Approximate values: calculated results with some random noise added.

Entry for an As-for-Si substitution paired with a C-for-O substitution in α-quartz SiO₂ (remark: As_Si–C_O(-3) has rearranged away from the named sites; the host may rearrange around As_Si–C_O(-3); As_Si–C_O(-3) may not be converged; As_Si–C_O can rearrange into a lower defect): approximate HSE transition level (1−/3−) above Ev = 6.52 eV.
The predicted migration barrier for 3D percolation for Va_Zn-mediated Sc_Zn diffusion in ZnTe (F4̄3m, zinc-blende, 1- charge state), using approximate HSE, is 1.56 eV.
With the approximate r²SCAN functional, the transition level (2−/4−) above Ev for a C-for-O substitution paired with a vacant O site in ZrHfO₄ (Pc, ordered arrangement of the alloy atoms) works out to 4.4 eV.
The approximate r²SCAN value of the VBM of In₀.₅Al₀.₅As relative to InP for the In₀.₅Al₀.₅As/InP(001) interface is 0.23 eV.
Estimated W_sep for rutile-structured SnO₂(110) with a Pt(111) overlayer (remark: this method failed a lab check: a work of adhesion's change between two substrates) (approximate r2SCAN+rVV10): 1.12 J m-2.
Applied to a Mg-for-B substitution in BN (F4̄3m), approximate PBE0 gives the donor level (1+/0) above Ev as -0.01 eV.
With approximate HSE, the CBM of GaAs relative to Ge for the interface between the GaAs film and the Ge(110) substrate is -0.01 eV.
What does approximate r²SCAN give for the energy to move the dopant from the silicon interior to the Si₀.₅Ge₀.₅ interior of C substituting for Ge or Si at the Si₀.₅Ge₀.₅/Si(111) heterointerface (1.95×10¹⁴ cm⁻²) (remark: the alloy is an ordered stand-in)? about 0.18 eV.
The approximate HSE result for the energy of partitioning from In₀.₅Ga₀.₅As into In₀.₅Al₀.₅As of Ge in place of Al, Ga or In at the interface of In0.5Al0.5As on In0.5Ga0.5As(001) (1.44×10¹⁴ per cm²) is 0.0 eV.
For the Eb for Va_Si (q = -1) + Liᵢ (q = +1) -> (Va_Si-Liᵢ) (q = 0) (energy released on pairing) of a vacant Si site paired with Li in an interstitial position in quartz (SiO₂) (P3₂21) (remark: the host may rearrange around v_Si–Li_i(0)), approximate r²SCAN yields 2.32 eV.
